Estimated by a model fitted to DFT

Co₂Al₉(001) (P2₁/c) on RuO₂(110) (P4₂/mnm)
functional: surrogate r2SCAN+rVV10
work of separation W_sep: 3.63 J/m²

HfMo₂(111) (Fd3̄m) on AgCl(100) (Fm3̄m)
functional: surrogate r2SCAN+rVV10
remark: this method failed a lab check: work of separation
work of separation W_sep: 2.87 J/m²

Na(110) (Im3̄m) on ZrO₂(110) (Pca2₁)
functional: surrogate r2SCAN+rVV10
remark: this method failed a lab check: work of separation
work of separation W_sep: 0.9 J/m²

MnP-structured NiGe(011) with a Pd(001) overlayer
functional: surrogate r2SCAN+rVV10
remark: this method has passed no lab check, and failed one on pairs that react
work of separation W_sep: 3.49 J/m²

Ho(0001) (P6₃/mmc) on SrMg₂N₂(0001) (P3̄m1)
functional: surrogate r2SCAN+rVV10
remark: this method failed a lab check: work of separation
work of separation W_sep: 1.9 J/m²

HfTe₃(001) (P2₁/m) on InS(010) (Pnnm)
functional: surrogate r2SCAN+rVV10
remark: this method failed a lab check: work of separation
work of separation W_sep: 0.28 J/m²

CrB(111) (Cmcm) on CuGaS₂(103) (I4̄2d)
functional: surrogate r2SCAN+rVV10
remark: this method failed a lab check: work of separation
work of separation W_sep: 1.82 J/m²

Pnma MoGe2(100) on P6/mmm AlB2(10-11)
functional: surrogate r2SCAN+rVV10
work of separation W_sep: 2.02 J/m²

BaCl₂(001) (Pnma) on AgScSe₂(101̄2) (P3̄m1)
functional: surrogate r2SCAN+rVV10
work of separation W_sep: 0.53 J/m²

Mo₂N(001) (I4₁/amd) on CrSb(101̄0) (P6₃/mmc)
functional: surrogate r2SCAN+rVV10
work of separation W_sep: 2.33 J/m²

Zr₅Te₄(110) (I4/m) on Sb₂S₃(101) (Pnma)
functional: surrogate r2SCAN+rVV10
remark: this method failed a lab check: work of separation
work of separation W_sep: 0.88 J/m²

Fm-3m ZrN(100) on Pnma Co2Si(100)
functional: surrogate r2SCAN+rVV10
work of separation W_sep: 4.14 J/m²

YNi₂(100) (Fd3̄m) on Fe(100) (Im3̄m)
functional: surrogate r2SCAN+rVV10
work of separation W_sep: 3.43 J/m²

BP(110) (F4̄3m) on TmNiSb(110) (F4̄3m)
functional: surrogate r2SCAN+rVV10
work of separation W_sep: 2.25 J/m²

Fd-3m LaNi2(100) on P42/mnm ZnF2(110)
functional: surrogate r2SCAN+rVV10
remark: this method failed a lab check: work of separation
work of separation W_sep: 1.73 J/m²

Li(110) on CaCO3(10−14) (calcite structure)
functional: surrogate r2SCAN+rVV10
remark: this method failed a lab check: a work of adhesion's change between two substrates
work of separation W_sep: 0.73 J/m²